Estimates, from a fitted model

Columns: ML-estimated thermal conductivity [W/(m K)]; ML-estimated formation enthalpy [eV atom⁻¹]
Ga2GeO5 is 6.3, -2.16
O0.95N0.05 is 1.64, 0.08
Na2Y3Al5O13 is 3.16, -3.44
KGd(SO4)2 is 2.64, -2.36
Rb3La2F9 is 1.55, -3.83
Sr4Hf3O10 is 3.09, -3.64
ErBr3O9 is 1.52, -0.65
Zn2CuGeO5 is 4.42, -1.66
Sr(HO)2 is 8.1, -2.01
LiY0.9Lu0.1F4 is 4.90, -4.06
Cs5GeBP4 is 0.83, -0.52
Mg3Rh2C3O12 is 5.3, -1.93
Ca4LaFe3O10 (Cm) is 3.67, -2.74
O0.92S0.08 is 1.83, 0.01
Na2TiO3 is 2.85, -2.68
NaCl0.1F0.9 is 7.5, -2.87
LiAlS2 is 10.4, -1.50
Cd0.08Hg0.92Te is 1.01, -0.19
Ca3GaAs3 (P21/c, monoclinic) is 1.80, -1.10
CoBiSBr2 is 0.80, -0.56
LuYO3 is 4.68, -3.92
CuCo1.01Sn0.99S4 is 2.03, -0.53
NaBiSO (P4/nmm, tetragonal) is 1.23, -1.15
CsHSe0.15S0.85 is 0.74, -0.92